Values estimated by a neural network

Compound & Symmetry & Functional & Remark & Highest Γ-point phonon frequency [1/cm] \\
\hline
BiGe2S4 & P1 & ML-r²SCAN+rVV10 & without LO-TO splitting & 381 \\